Values estimated by a neural network for real and hypothetical materials:

We ran ML-DFT (r2SCAN) on InTi₂C in R3m and found that its estimated bandgap energy is 0.00 eV. We ran ML-DFT (r2SCAN) on Rh₁₂Pt₃Sn₂Cu₃ in R3̄m and found that its estimated bandgap energy is 0.00 eV. We ran ML-DFT (r2SCAN) on W₂Ag₃Ni₃V₉Zr₄ in R3̄m and found that its estimated bandgap energy is 0.00 eV. We ran ML-DFT (r2SCAN) on Cu₂SrMgSe₂F₂ in P6₃/m and found that its estimated bandgap energy is 1.58 eV. We ran ML-r2SCAN+rVV10 on Cu₅Ge₄ in I4₁/amd and found that its estimated bandgap energy is 0.00 eV. We ran ML-DFT (r2SCAN) on Ag₁₄Zn₄VMn₃Y₂ in P3m1 and found that its estimated bandgap energy is 0.00 eV. We ran ML-r2SCAN+rVV10 on Pm8CuHgTe2S2 in P1 (remark: 4f levels left out) and found that its estimated bandgap energy is 0.00 eV. When SnTa₁₅C₈ in Cm is calculated with ML-DFT (r2SCAN), the estimated bandgap energy is 0.00 eV. We ran ML-r2SCAN+rVV10 on SnLa₄S₃ in I4/mmm and found that its estimated bandgap energy is 0.00 eV. When AuBiPbS₃ in R3m is calculated with ML-DFT (r2SCAN), the estimated bandgap energy is 1.16 eV. We ran ML-DFT (r2SCAN) on Pt2Au in P-3m1 and found that its estimated bandgap energy is 0.00 eV. When Mn8AsGe2 in C2/m is calculated with ML-DFT (r2SCAN), the estimated bandgap energy is 0.00 eV. When Ti₇Zn₄PbBa₇O₂₆ in Cm is calculated with ML-DFT (r2SCAN), the estimated bandgap energy is 2.68 eV. We ran ML-DFT (r2SCAN) on Rh₃VSi₂ in P6/mmm and found that its estimated bandgap energy is 0.00 eV. When C₁₃H₁₅O₄P in P2₁ is calculated with ML-r2SCAN+rVV10, the estimated bandgap energy is 3.96 eV. When WNb₄C₅ in I4/m is calculated with ML-DFT (r2SCAN), the estimated bandgap energy is 0.00 eV.